Estimates, from a fitted model

# ML-estimated bandgap [eV]; ML-estimated Debye temperature [kelvin]
K<sub>2</sub>MgSn<sub>3</sub>Se<sub>8</sub>: 1.9, 163
Cs<sub>0.12</sub>K<sub>5.88</sub>AsS<sub>5</sub>I: 2.5, 189
Ba<sub>1.5</sub>Ca<sub>0.5</sub>CeNbO<sub>6</sub>: 2.1, 391
Ca<sub>1.41</sub>Nd<sub>0.59</sub>CoO<sub>4</sub>: 1.2, 457
CuGa<sub>0.3</sub>Li<sub>0.7</sub>Se<sub>2</sub>: 0.9, 230
Ca<sub>3</sub>Fe<sub>0.4</sub>Al<sub>1.6</sub>O<sub>5</sub>Cl<sub>2</sub>: 3.3, 451
Al<sub>4</sub>C<sub>2.76</sub>N<sub>0.24</sub>: 2.2, 801
SrSnSe3: 1.3, 206
CrS3: 1.1, 374
Sm4Se2.97S0.03O4: 1.9, 280
Ce<sub>8</sub>Sb<sub>2</sub>S<sub>14.55</sub>Se<sub>0.45</sub>: 2.0, 269
BaZrTeO6: 4.0, 361
Rb1.95Cs0.05CuCl2Br2: 1.8, 142
Bi2Fe4O8.55Te0.45: 2.0, 328
Nd2NiMnO6: 1.5, 426
Lu<sub>2</sub>ZnSe<sub>4</sub>: 1.9, 219
KLu<sub>7</sub>Se<sub>11</sub>: 1.9, 198
CsBaAs<sub>0.94</sub>P<sub>0.06</sub>S<sub>4</sub>: 3.0, 169
GeS<sub>0.22</sub>Se<sub>0.78</sub>: 1.3, 228
Li7SbS6: 2.8, 347
P63/m Tb2B(PO4)3: 7.6, 488
CdGaAsO: 1.2, 272
HgH<sub>10</sub>C<sub>10</sub>S<sub>2</sub>Br<sub>2</sub>N<sub>6</sub>: 2.7, 197
tetragonal Fe<sub>0.9</sub>Cr<sub>0.1</sub>F<sub>2</sub> (P4<sub>2</sub>/mnm): 5.2, 425